At the ML-r2SCAN level, O4 Pt1 Ti1 (space group P1, no. 1) shows a strongest infrared line of 500 cm-1.
At the ML-r2SCAN level, B6 Co20 Sc2 V1 (space group Fm3̄m, no. 225) shows an absorption of a small sphere in water (400 to 700 nm) of 12.6 μm²/μm³.
At the ML-r2SCAN level, Au1 Rh5 Zn6 (space group Immm, no. 71) shows a resistivity times mean free path of 12.3 ×10⁻¹⁶ Ω m².
At the ML-r2SCAN+rVV10 level, antimony trioxide (space group P3̄m1, no. 164) shows a density of 5.73 g/cm³.